Machine-learning estimates, not calculations

## P-62m Pt2Ge(11-21) on C2/c Nb2O5(100)
ML-r2SCAN+rVV10 results
remark: this method failed a lab check: work of separation
work of separation: 0.96 J/m²

## Pm-3m YPt3(100) on P-62m TaN(11-20)
ML-r2SCAN+rVV10 results
work of separation: 2.67 J/m²

## Pnma PdGe(011) on P213 PtAl(111)
ML-r2SCAN+rVV10 results
work of separation: 2.88 J/m²

## P6/mmm FeSn(20-21) on Fddd TiGe2(111)
ML-r2SCAN+rVV10 results
work of separation: 2.24 J/m²

## Fm-3m Co2MnGa(110) on P63/mmc CaIn2P2(10-10)
ML-r2SCAN+rVV10 results
remark: this method failed a lab check: work of separation
work of separation: 1.65 J/m²

## Pnma Ni2Ge(001) on R-3m CuRhO2(10-14)
ML-r2SCAN+rVV10 results
remark: this method failed a lab check: work of separation
work of separation: 2.44 J/m²

## Fm-3m Ac(110) on P-4m2 AlGaAs2(100) [zincblende (110)]
ML-r2SCAN+rVV10 results
remark: this method failed a lab check: work of separation
work of separation: 1.95 J/m²

## R-3m HgIn(01-12) on Fm-3m Rb2Se(111)
ML-r2SCAN+rVV10 results
remark: this method failed a lab check: work of separation
work of separation: 0.5 J/m²

## Sn(100) on RuO2(101) (rutile structure)
ML-r2SCAN+rVV10 results
remark: this method has passed no lab check, and failed one on pairs that react
work of separation: 1.47 J/m²

## P63/mmc Be(10-11) on Fm-3m Pt(111)
ML-r2SCAN+rVV10 results
work of separation: 5.08 J/m²

## Pnnm CuSe2(101) on P63/mmc GaS(0001)
ML-r2SCAN+rVV10 results
remark: this method failed a lab check: work of separation
work of separation: 0.24 J/m²

## Im-3m Nb(110) on P63/mmc Ta3AlC2(0001)
ML-r2SCAN+rVV10 results
work of separation: 5.36 J/m²

## Rh(001) on ScN(001) (rock salt structure)
ML-r2SCAN+rVV10 results
remark: this method failed its lab check
work of separation: 2.55 J/m²

## P21/c MoO2(10-1) on R-3c Ti2O3(01-12)
ML-r2SCAN+rVV10 results
work of separation: 2.73 J/m²

## P6/mmm AlB2(10-12) on Pm-3m HoHg(110)
ML-r2SCAN+rVV10 results
work of separation: 2.67 J/m²

## Fm-3m NiSi2(110) on Pm-3m MgAg(110)
ML-r2SCAN+rVV10 results
work of separation: 1.89 J/m²

## Pm-3m SrMnO3(110) on F-43m YNiSb(110)
ML-r2SCAN+rVV10 results
work of separation: 2.24 J/m²

## Pm-3m Ni3Si(110) on Pm-3m Ni3Ge(110)
ML-r2SCAN+rVV10 results
work of separation: 5.76 J/m²

## R-3m Bi4Se3(0001) on Fm-3m LaN(100)
ML-r2SCAN+rVV10 results
remark: this method failed a lab check: work of separation
work of separation: 0.72 J/m²

## CoAl(110)–Sc-terminated ScB2(0001) interface
ML-r2SCAN+rVV10 results
remark: this method has passed no lab check, and failed one on pairs that react
work of separation: 3.68 J/m²

## Pnnm NiSb2(010) on P63/mmc BN(0001)
ML-r2SCAN+rVV10 results
remark: this method failed a lab check: work of separation
work of separation: 0.32 J/m²

## P6322 Ni3N(0001) on Pm-3m VIr3(100)
ML-r2SCAN+rVV10 results
work of separation: 5.61 J/m²

## Re(0001)–LiAlO2(100) interface
ML-r2SCAN+rVV10 results
remark: this method failed a lab check: a work of adhesion's change between two substrates
work of separation: 0.68 J/m²

## Pm-3m YPt3(111) on Pm-3m BaSnO3(100)
ML-r2SCAN+rVV10 results
remark: this method failed a lab check: work of separation
work of separation: 2.12 J/m²